Machine-learning estimates, not calculations

tetragonal SrTiO3, C on Ti's site next to Ta on Sr's site by ML-HSE06 -> binding energy for C_Ti(+1) + Ta_Sr(+3) → C_Ti–Ta_Sr(+4) 0.32 eV
monoclinic ZrO2 (P21/c), nearest-neighbour configuration of one C atom in place of a host Zr atom and substitutional C on the Zr site by ML-estimated HSE06 -> binding energy of the complex formed via C_Zr(0) + C_Zr(0) → C_Zr–C_Zr(0) 1.35 eV
wurtzite BeO (P63mc), nearest-neighbor pair of substitutional carbon on the beryllium sublattice and an Ag_Be substitution by surrogate HSE06 -> pair binding energy at total charge +1 1.99 eV
wurtzite GaN (P63mc), nearest-neighbor pair of a Ga_i interstitial and Zr on the Ga site by ML-predicted HSE06 -> pair binding energy at total charge 0 0.74 eV
4H-SiC, Ga on Si's site next to interstitial Cl by ML-HSE06 -> pair binding energy (Ga_Si(-1) + Cl_i(+1) → Ga_Si–Cl_i(0)) 0.83 eV
monoclinic HfO2, interstitial Cr paired with one Sc atom in place of a host Hf atom at nearest-neighbour distance by ML-HSE06 -> binding energy (positive if they attract) (between neutral defects) 3.75 eV
Hf0.5Zr0.5O2 in hafnia's polar orthorhombic form, with Hf and Zr in alternate (001) planes, Sr at a site normally held by Hf and a single Mn atom replacing Hf side by side by surrogate HSE06 -> E_B (neutral) 0.72 eV
beta-Si3N4 (P63/m), Mg at a site normally held by Si and Ba substituting for Si on neighbouring sites by ML-HSE06 -> binding energy associated with Ba_Si(+2) + Mg_Si(0) → Ba_Si–Mg_Si(+2) 2.21 eV
corundum (Al2O3), Fe on Al's site next to Y on Al's site by surrogate HSE06 -> pair binding energy at total charge -1 0.23 eV
rutile TiO2, complex of F substituting for O and Sn at a Ti site by ML-estimated HSE06 -> binding energy (positive if they attract) (F_O(0) + Sn_Ti(0) → F_O–Sn_Ti(0)) -0.01 eV
2H-MoS2 (P63/mmc), rhenium at a molybdenum site next to tin substituting for molybdenum by surrogate HSE06 -> pair binding energy (Re_Mo(+1) + Sn_Mo(-2) → Re_Mo–Sn_Mo(-1)) 0.85 eV
zinc-blende ZnS (F-43m), substitutional Mo on the Zn sublattice paired with a Cu atom at an interstitial site by ML-estimated HSE06 -> binding energy (positive if they attract) (between neutral defects) 0.9 eV
silicon, single Cu interstitial directly beside Bi on the Si sublattice by ML-HSE06 -> binding energy (positive if they attract) (Bi_Si(+1) + Cu_i(+1) → Bi_Si–Cu_i(+2)) -0.39 eV
cubic BAs (F-43m), Ca_B-Ca_B pair by ML-predicted HSE06 -> binding energy (positive if they attract) (Fermi level at the conduction band's bottom) -0.32 eV
zinc-blende GaAs (F-43m), first-neighbour pair formed by Mg occupying one Ga site and the Cu-on-Ga substitution by estimated HSE06 -> energy gain upon Cu_Ga(-1) + Mg_Ga(-1) → Cu_Ga–Mg_Ga(-2) -0.18 eV
alpha-quartz SiO2 (P3221), Be on Si's site next to interstitial Cu by ML-HSE06 -> binding energy for Be_Si(-1) + Cu_i(+1) → Be_Si–Cu_i(0) 2.97 eV